Estimates, from a fitted model

For each compound: ML-estimated band gap energy [eV]; ML-estimated coefficient of thermal conductivity [W/(cm K)]
Sn0.03Sb9Pb0.97Ag9S19 is 1.63 0.00371
Na4CdP2 (space group R-3m) is 1.52 0.0214
SrBiCl0.95H0.05O2 is 3.53 0.0131
Al2BaSiTe6 is 1.84 0.0063
TaBiNO2 is 1.48 0.0283
Ni0.9Be0.1La2O4 is 3.60 0.0274
Al2BeNa6Se7 is 3.30 0.0090
CeCsMgTe3 is 2.10 0.0078
Ru2Sn3Se3 is 0.44 0.0257
As4Ba3Gd2S16 is 2.57 0.0092
Eu0.4Yb1.6O3 (space group No. 199) is 4.43 0.0384
NO11S2Y3 is 5.36 0.0270
AsBa2CeCs4Se7 is 1.79 0.00492
CoLu2S4 is 1.72 0.0232
Dy2Mo7O28Zr2 (space group No. 15) is 3.26 0.0212
Eu2.82Y0.18Bi4S9 is 1.06 0.0085